Calculated results with some random noise added

{"compound": "wurtzite ZnO", "space_group": "P63mc", "system": "S on O's site next to Sn on Zn's site", "method": "approximate HSE06", "binding energy (positive if they attract) (S_O(0) + Sn_Zn(+1) + e⁻ → S_O–Sn_Zn(0)) [eV]": 0.03}